Estimates from a network trained on simulations for materials that may not exist

| Formula | Symmetry | Method | Estimated band gap Eg [eV] |
|---|---|---|---|
| Pb11FeGe4Te16 | Cm | ML-HSEsol | 0.66 |
| CuBe2AlS4 | Pmn2_1, no. 31 | ML-HSE06 with spin-orbit coupling | 3.91 |
| YPO4 | I4_1/amd, no. 141 | ML-G0W0 with spin-orbit coupling | 9.32 |
| Cs2Pb7Sb5 | P-4m2, no. 115 | ML-HSE06 | 0.00 |
| Sc2TlInTe3Se3 | P2_1/m, no. 11 | ML-G0W0 with spin-orbit coupling | 1.12 |
| ordered Ga16SbTe7.5S15.5 | P1, no. 1 | ML-HSEsol | 1.91 |
| AlGaSb2 | Fm-3m | ML-GW (G0W0 from HSE06) | 0.15 |
| RbPaSe3 | Cmcm, no. 63 | ML-HSEsol | 1.79 |